Machine-learning estimates, not calculations

Task: estimate the ML-r2SCAN+rVV10 result for anti-ThCr2Si2-type La2BiO2 (103) grown on cubic ZrRh3 (110).
Answer: work of separation W_sep 2.17 J m⁻²

Task: estimate the ML-r2SCAN+rVV10 result for the TaN-terminated TaN (0001) (ε-TaN type)/Ta (110) interface (remark: this method has passed no lab check, and failed one on pairs that react).
Answer: work of separation W_sep 4.36 J m⁻²